Rough figures, taken from calculations and perturbed at random.

Applied to cubic PbTiO3 (110) covered by cubic GaAs (110), approximate r²SCAN+rVV10 gives the W_sep as 1.77 J/m^2.
For the Al (001)–matlockite-structured LaOBr (001) interface (remark: this method failed a lab check: a work of adhesion's change between two substrates), we find the approximate r²SCAN+rVV10 W_sep to be 0.07 J/m^2.
The value we adopt for the approximate r²SCAN+rVV10 W_sep of tetragonal ThOSe (001) covered by orthorhombic Y3Ge5 (001) (remark: this method failed a lab check: work of separation) is 0.86 J/m^2.
The approximate r²SCAN+rVV10 value of the W_sep for trigonal SrMg2As2 (0001) covered by CsCl-type TlCl (110) is 0.80 J/m^2.
What does approximate r²SCAN+rVV10 give for the W_sep of orthorhombic PdS2 (001) covered by L12 ThRh3 (110) (remark: this method failed a lab check: work of separation)? 1.50 J/m^2.
As for tetragonal NiF2 (100) covered by hexagonal VB2 (10-12) (remark: this method failed a lab check: work of separation), the W_sep with approximate r²SCAN+rVV10 comes out at 1.28 J/m^2.
Entry for Rh(001) on Y2Si2O7(110) (thortveitite structure) (remark: this method failed a lab check: a work of adhesion's change between two substrates): approximate r²SCAN+rVV10 W_sep = 1.38 J/m^2.
The approximate r²SCAN+rVV10 result for the W_sep of MAX-phase Ti2AlN (0001) covered by cubic YPt3 (111) is 5.08 J/m^2.
Q: What is the approximate r²SCAN+rVV10 W_sep for hexagonal Ti2GaC (0001) covered by hexagonal TaB2 (0001)? A: 7.05 J/m^2.
